Estimates, from a fitted model

Columns: ML-estimated volume per atom [Å^3]; ML-estimated Debye temperature [kelvin]; ML-estimated formation enthalpy [eV per atom]; ML-estimated Young modulus [GPa]
AlBe2RbCl2O3 | 17.26 388 -2.77 69
Fe2BaP2HO9 | 12.09 439 -2.37 110
MgAs4O6Cl10 | 23.3 193 -1.14 19
SmNa2Si4 | 22.7 330 -0.27 59
Sr2Rb3SiPO8 | 16.66 326 -2.85 71
InOSN | 17.81 247 -0.58 55
Li3BeAlO8Si2 | 10.28 730 -3.02 160
Sr6Ag3N5 | 21.1 271 -0.52 76